crystal & symmetry & functional & ρ(300 K) [μΩ cm] \\
\hline
Mg$_4$Ti$_7$Zn$_3$In$_3$Cu$_7$ & P3m1, #156 & ML-r2SCAN & 92 \\
Tb$_2$ScAl$_2$Ga$_9$Cl$_6$ & C2, #5 & ML-r2SCAN & 89 \\
Nb2BiP2N & R3m & ML-r2SCAN & 36.7 \\
SrIrP & P213 & ML-PBEsol with spin–orbit coupling & 51 \\
Zr3Ga & Pm-3n & ML-PBEsol with spin–orbit coupling & 60 \\
Li$_7$Mg$_2$ & P-3m1, #164 & ML-r2SCAN & 10.5 \\
Sc$_5$Ta$_4$ & Pnma, #62 & ML-PBEsol & 175 \\
Hf$_9$ZrCo$_3$B$_5$ & I-4m2, #119 & ML-r2SCAN & 108 \\
AlAuCd2 & Fm-3m & ML-PBEsol with spin–orbit coupling & 10.1 \\
AgS$_2$ & Pa-3, #205 & ML-r2SCAN & 37.9 \\
Ta$_3$AgAu$_5$Se$_9$S$_3$ & P6$_3$/mcm, #193 & ML-r2SCAN & 172 \\
Fe$_3$Ag & Immm, #71 & ML-PBEsol & 6.6 \\
BaAl$_3$ & P6$_3$/m, #176 & ML-r2SCAN & 54 \\
MgNiP & Pnma, #62 & ML-r2SCAN & 31.1 \\
BaSiBi$_2$ & C2/c, #15 & ML-r2SCAN & 90 \\
Ti$_5$C$_3$Sn$_2$ & R-3m, #166 & ML-PBEsol & 14.5 \\